Estimates, from a fitted model

compound | ML-estimated lattice part of the thermal conductivity [W/(m K)]
MgZrNi2Sb2 | 3.48
AgSe2 | 0.74
NaPO4 | 2.15
SrAg2Te2 | 0.61
NiSiSb2 | 7.2
Ca0.98Os3.98Rh0.02P12.08 | 8.1
TlPbI1.8Br1.2 | 0.382
Ni3Eu2Se2 | 2.44